Calculated results with some random noise added

approximate HSE06 predicts that interstitially diffusing In in charge state +1 in BeO (wurtzite) has a rate-limiting migration barrier (in all three dimensions) of 2.36 eV. approximate HSE06 predicts that In_Zr bound to a nearest-neighbour Zr vacancy [-5] in monoclinic ZrO2 (remark: The guest and the vacancy have formal charges of one sign, so they may repel, and be kept together only by the definition) has a diffusion barrier (along [0 0 1]) of 2.28 eV. approximate HSE06 predicts that Ga-site Si with an adjacent Ga vacancy carrying total charge -2 in GaP (zinc-blende) has a migration barrier (in all three dimensions) of 2.72 eV. approximate r2SCAN predicts that Si-site Te with an adjacent Si vacancy in the +1 charge state in SiC (F-43m) (3C, unpaired electrons: 1) has a migration barrier (in all three dimensions) of 6.27 eV. approximate HSE06 predicts that interstitial Sb atoms with charge +1 in AlAs (F-43m) (zinc-blende) has an activation energy for migration (in all three dimensions) of 1.13 eV. approximate r2SCAN gives Ga(i)^+3 in ZnO (wurtzite) (remark: In r2SCAN a form with the displaced host atom further from the guest, or the host further rearranged, lies up to 0.3 eV below the lowest compact form) a migration barrier (within the (0 0 1) plane) of 1.17 eV.